Rough figures, taken from calculations and perturbed at random

approximate HSE06 run on monoclinic HfO2 (P21/c), S on O's site next to Y on Hf's site (remark: the host may rearrange around S_O–Y_Hf(+5); S_O–Y_Hf(+5) may not be converged; the host may rearrange around S_O(+6); S_O(+6) may not be converged; a level of S_O–Y_Hf may be missing) finished: binding energy (positive if they attract) (S_O(+6) + Y_Hf(-1) → S_O–Y_Hf(+5)) = 2.06 eV
approximate HSE06 run on 3C-SiC (F-43m), P on Si's site next to P on Si's site finished: binding energy (positive if they attract) (between neutral defects) = -0.65 eV